# Learned estimates of DFT results for materials that may not exist (not simulated directly)

We ran ML-r²SCAN on Sr6LaSi5Ni13 [P1] and found that its estimated energy band gap is 0.00 eV.
We ran ML-r2SCAN+rVV10 on Fm-3m HfC(100) on I-42m Cu2HgGeS4(110) (remark: this method failed a lab check) and found that its work of separation is 1.13 J/m².
We ran ML-HSE on the (10-11) surface of MgBr2 [P-3m1] (from the bulk band edges) and found that its IP is 8.23 eV.
We ran ML-r²SCAN on Ni with Mg in solid solution (750 K) and found that its Gibbs free energy of grain boundary segregation is -0.55 eV.
We ran ML-HSE on Cs2CoFe2O6 [Cm] and found that its formation energy from the elements is -1.49 eV atom⁻¹.
When ML TiS3 contacted by Al(111) is calculated with ML-r2SCAN+rVV10, the unrelaxed work of adhesion is 1.41 J/m².
When the (100) surface of Ag2CdTiTe2S2 [C2] is calculated with ML-RPBE, the energy of hydrogen adsorption with the revised Perdew–Burke–Ernzerhof (RPBE) functional is 0.88 eV.
We ran ML-r2SCAN0 on Ba2Hg(BO3)2 [C2/m] and found that its high-frequency dielectric constant ε∞ is 3.07.